Estimates, from a fitted model

Columns: ML-estimated volume modulus [gigapascals]; ML-estimated formation enthalpy [eV per atom]; ML-estimated total thermal conductivity [W/(m K)]
PrZr4 is 68 -0.05 11.4
BaCe$_{0.76}$Y$_{0.24}$O$_{2.925}$ is 106 -3.53 2.40
Be3P3H4ClO12 is 46.5 -2.28 3.49
SrC$_{10}$ is 119 -0.04 55
ZrAl$_2$S$_5$ is 62 -1.54 2.14
CsPb$_2$I$_5$ is 10.5 -0.89 0.313
Hf$_{11}$Si$_{10}$ is 158 -0.89 29.2
Pt$_{0.14}$Te$_2$Rh$_{0.86}$ is 86 -0.41 9.2
Pd$_5$Pt$_2$ is 224 -0.02 64
Gd0.58Sm0.42ScO3 is 172 -3.88 2.15
PtBr4 is 16.3 -0.36 1.39
NiGe$_{0.94}$Si$_{0.06}$ [Pnma, orthorhombic] is 143 -0.30 42.7
SbTeCl [P6$_3$mc, hexagonal] is 27.6 -0.46 1.06
NiLi$_2$SO$_5$ is 75 -1.91 3.83
Sr$_{2.14}$La$_{1.86}$Bi$_3$ [I-43d, cubic] is 44.2 -1.08 0.81
MnCO3F is 46.0 -1.90 3.00
NbSe$_{1.88}$S$_{0.12}$ is 50 -0.98 3.38
Ge$_{0.2}$Si$_{0.8}$Se$_2$ is 21.4 -0.53 1.88
CaMgTl is 37.2 -0.36 27.1
Sr3Sb2 is 34.6 -1.14 1.31
KSF$_5$ is 10.7 -2.11 1.05
LiBa$_2$ReN$_4$ is 74 -0.93 3.12
Pr3NdSbP3 is 75 -1.58 3.11
Ni4Sb1.6Sn10.4 is 87 -0.20 35.8
SmGeZnP$_2$ [Cmcm, orthorhombic] is 74 -0.80 2.45
Ni$_3$N$_2$ is 202 0.03 28.5
Be$_3$P$_2$ [P4$_2$/nmc, tetragonal] is 100 -0.49 22.2
InNiTe$_2$ClO$_6$ [P-1, triclinic] is 48.6 -1.29 1.65
K(FeGe$_3$)$_4$ is 88 -0.08 5.6
NbSr$_2$PrO$_6$ [P2$_1$/c, monoclinic] is 130 -3.34 1.75
YbInAg$_2$ is 72 -0.38 34.1
SrCd$_2$Bi$_2$ is 38.8 -0.42 1.27